# Neural-network predictions

[ML-r2SCAN] monoclinic AgBa8IrPd2 in P2/m: estimated band gap = 0.00 eV
[ML-r2SCAN] Mg7Pb3Au2O16 in I41: estimated band gap = 1.57 eV
[ML-r2SCAN] tetragonal H12Ir4La3 in P4/mmm: estimated band gap = 0.00 eV
[ML-r2SCAN] orthorhombic CrNb2V in Cmm2: estimated band gap = 0.00 eV
[ML-r2SCAN] orthorhombic Al2CdO4 in Pnma: estimated band gap = 3.38 eV
[ML-r2SCAN+rVV10] orthorhombic Se2Y in Immm: estimated band gap = 0.38 eV
[ML-r2SCAN] orthorhombic Sb2Y3 in Pnma: estimated band gap = 0.00 eV
[ML-r2SCAN+rVV10] monoclinic AgCsI3Na in P2_1/m: estimated band gap = 2.97 eV
[ML-PBEsol] tetragonal CaCu2GeSi in I4mm: estimated band gap = 0.00 eV
[ML-r2SCAN+rVV10] La6Sn3O2 in I4/mmm: estimated band gap = 0.00 eV
[ML-r2SCAN] Ca2CdZn3P4 in Cm: estimated band gap = 1.01 eV
[ML-r2SCAN+rVV10] RuLaF7 in P21/c: estimated band gap = 0.72 eV